Estimates for ideal, clean interfaces

We ran surrogate r2SCAN+rVV10 on a cubic Ta (111)/tetragonal SrNb₄O₆ (001) junction and found that its work per unit area to separate the interface into two free surfaces is 2.38 J/m².
When a hexagonal Nb₄AlC₃ (0001)/orthorhombic AuSn₄ (010) junction is calculated with surrogate r2SCAN+rVV10, the work per unit area to separate the interface into two free surfaces is 3.01 J/m².
When P-3c1 Mg4Ta2O9(0001) on P63mc BeO(0001)A is calculated with surrogate r2SCAN+rVV10, the work per unit area to separate the interface into two free surfaces is 2.66 J/m².
We ran surrogate r2SCAN+rVV10 on a cubic Nb₃Al₂C (100)/orthorhombic TiSi (210) junction and found that its work per unit area to separate the interface into two free surfaces is 3.45 J/m².
We ran surrogate r2SCAN+rVV10 on a cubic Pb (111)/cubic ZnTe (110) junction (remark: this method failed a lab check: work of separation) and found that its work per unit area to separate the interface into two free surfaces is 0.4 J/m².
We ran surrogate r2SCAN+rVV10 on La(111) on VSi-ended V3Si(001) (A15 structure) (remark: this method has passed no lab check, and failed one on pairs that react) and found that its reversible work per unit area to separate the interface into two free surfaces is 3.03 J/m².
When P63/mmc Ti3Al(10-10) on I-42m Ag2BaGeS4(110) is calculated with surrogate r2SCAN+rVV10 (remark: this method failed a lab check: work of separation), the work per unit area to separate the interface into two free surfaces is 2.52 J/m².
When a tetragonal NbP (101)/cubic ZnSe (100) junction is calculated with surrogate r2SCAN+rVV10 (remark: this method failed a lab check: work of separation), the work per unit area to separate the interface into two free surfaces is 1.71 J/m².
When a tetragonal WSi₂ (110)/orthorhombic Cu₂CdSiSe₄ (010) junction is calculated with surrogate r2SCAN+rVV10 (remark: this method failed a lab check: work of separation), the work per unit area to separate the interface into two free surfaces is 1.24 J/m².
When R-3m YOF(01-12) on C2/m Lu2Si2O7(110) is calculated with surrogate r2SCAN+rVV10, the work per unit area to separate the interface into two free surfaces is 1.55 J/m².
We ran surrogate r2SCAN+rVV10 on a cubic SrTiO₃ (110)/cubic Ca₃BiN (110) junction and found that its work per unit area to separate the interface into two free surfaces is 0.89 J/m².
We ran surrogate r2SCAN+rVV10 on a monoclinic CuAl (101̄)/cubic ScRh₃ (100) junction and found that its work per unit area to separate the interface into two free surfaces is 4.82 J/m².